crystal, theory, remark, electron barrier [eV]
H-terminated diamond(110) contacted by ScGa, ML-r2SCAN with HSE06 band edges, this method failed a lab check, 4.7
RhSn on SiGe(110), ML-r2SCAN with HSE06 band edges, this method failed a lab check, 0.8
"silicon(001) contacted by titanium monosulfide, with segregated Se", ML-r2SCAN with HSE06 band edges, this method failed a lab check, 0.3
InGaAs2(001) contacted by AuZn, ML-r2SCAN with HSE06 band edges, this method failed a lab check, 0.1